Output of a DFT surrogate for possibly hypothetical materials (not simulated directly)

At the ML-r2SCAN+rVV10 level, C6H18FeHgN4Bi5Sb2 (space group P-1) shows an estimated band gap of 0.7 eV.
At the ML-r2SCAN with HSE06 band edges level, HfGa2 on a Si(100) substrate, with Sb segregated at the interface (remark: this method failed a lab check) shows an n-type SBH of 0.2 eV.
According to ML-r2SCAN, MgNi6Ir4Pt11 (space group C2/m) has an estimated band gap of 0.0 eV.
At the ML model of a dielectric-dependent hybrid+SOC level, the Ba0.5Pb0.5Hf0.75Ti0.25O3/CaxPb1−xHfO3 (x = 0.5) interface, pseudomorphic on BaTiO3(001) (remark: this method failed a lab check) shows a conduction band offset ΔEc (positive if lower in the first layer) of 1.2 eV.